Machine-learning estimates, not calculations

- film of orthorhombic NiSi(011) on trigonal TiTe2(0001): ML-estimated r²SCAN+rVV10 work of separation 0.83 J/m²
- Fd-3m MgCu2(110) on Pnma Ni2Si(100): ML-estimated r²SCAN+rVV10 work of separation 3.64 J/m²
- film of β-NaN3(01-12) on tetragonal Cu2CdGeSe4(001): ML-estimated r²SCAN+rVV10 work of separation 0.31 J/m²
- Pm-3m Sc3InN(100) on P-3m1 SrMg2N2(0001): ML-estimated r²SCAN+rVV10 (remark: this method failed a lab check: work of separation) work of separation 1.59 J/m²
- film of orthorhombic Y3Ge5(001) on L21 Co2FeAl(100): ML-estimated r²SCAN+rVV10 work of separation 4.57 J/m²
- film of monoclinic TaON(100) on cubic NaCl(110): ML-estimated r²SCAN+rVV10 work of separation 0.62 J/m²
- film of hexagonal Ta2AlC(0001) on cubic ZnSe(111)B: ML-estimated r²SCAN+rVV10 (remark: this method failed a lab check: work of separation) work of separation 2.76 J/m²
- film of orthorhombic BaAg2(011) on cubic Mg2Ge(110): ML-estimated r²SCAN+rVV10 (remark: this method failed a lab check: work of separation) work of separation 1.1 J/m²
- film of hexagonal Ni3N(0001) on orthorhombic Ni2Ge(101): ML-estimated r²SCAN+rVV10 work of separation 3.9 J/m²
- I4/mcm Ir3Si(001) on Pm-3m LaZn(110): ML-estimated r²SCAN+rVV10 work of separation 4.16 J/m²
- film of tetragonal Hf2Ge(112) on tetragonal Y2BiO2(001): ML-estimated r²SCAN+rVV10 work of separation 2.41 J/m²
- film of hexagonal Pd2Si(0001) on hexagonal AuSn(10-10): ML-estimated r²SCAN+rVV10 work of separation 1.97 J/m²
- film of trigonal BaMg2Bi2(0001) on orthorhombic SrCaSi(001): ML-estimated r²SCAN+rVV10 work of separation 1.33 J/m²
- P-3m1 PtSe2(0001) on Fm-3m KCl(100): ML-estimated r²SCAN+rVV10 (remark: this method failed a lab check: work of separation) work of separation 0.26 J/m²
- film of orthorhombic Cu3Sn(001) on rock-salt ThP(100): ML-estimated r²SCAN+rVV10 work of separation 1.62 J/m²
- film of TiO2(110) (P4_2/mnm) on hexagonal GdInO3(10-10): ML-estimated r²SCAN+rVV10 work of separation 1.33 J/m²
- film of AlB2-type YSi2(10-10) on orthorhombic SrN6(011): ML-estimated r²SCAN+rVV10 (remark: this method failed a lab check: work of separation) work of separation 0.41 J/m²
- film of bcc Ta(110) on orthorhombic W2C(010): ML-estimated r²SCAN+rVV10 work of separation 5.47 J/m²
- film of hexagonal MgB2(10-11) on β-Ta2N(0001): ML-estimated r²SCAN+rVV10 work of separation 4.35 J/m²
- film of cubic LaZn(110) on hcp Er(0001): ML-estimated r²SCAN+rVV10 work of separation 2.16 J/m²
- P63/mmc Ti2AlC(0001) on P6/mmm NdGa2(10-11): ML-estimated r²SCAN+rVV10 work of separation 3.25 J/m²
- film of hexagonal Cr2AlC(0001) on orthorhombic BaAg2(011): ML-estimated r²SCAN+rVV10 work of separation 2.13 J/m²
- film of hexagonal NiSb(10-11) on tetragonal SrS2(001): ML-estimated r²SCAN+rVV10 (remark: this method failed a lab check: work of separation) work of separation 1.83 J/m²
- film of trigonal CaI2(0001) on cubic Na2S(111): ML-estimated r²SCAN+rVV10 work of separation 0.19 J/m²
- film of tetragonal SnO2(110) on chalcopyrite AgGaTe2(101): ML-estimated r²SCAN+rVV10 work of separation 0.99 J/m²
- film of rhombohedral LaCuO3(11-20) on cubic LiZn(110): ML-estimated r²SCAN+rVV10 work of separation 3.61 J/m²
- Pd(111) on YB-ended YB2(11−21) (aluminium diboride structure): ML-estimated r²SCAN+rVV10 (remark: this method has passed no lab check, and failed one on pairs that react) work of separation 4.14 J/m²
- P-3m1 La2O2S(0001) on R3m RbIO3(11-20): ML-estimated r²SCAN+rVV10 work of separation 0.82 J/m²
- I41/amd MoB(001) on P63mc MgTe(10-10): ML-estimated r²SCAN+rVV10 (remark: this method failed a lab check: work of separation) work of separation 0.95 J/m²
- film of cubic TaIr3(111) on hexagonal AgCoO2(0001): ML-estimated r²SCAN+rVV10 (remark: this method failed a lab check: work of separation) work of separation 2.87 J/m²
- I41/amd MoB(001) on Cmcm YGe(010): ML-estimated r²SCAN+rVV10 work of separation 2.94 J/m²
- film of rutile IrO2(110) on MoSi2-type TaNi2(001): ML-estimated r²SCAN+rVV10 work of separation 4 J/m²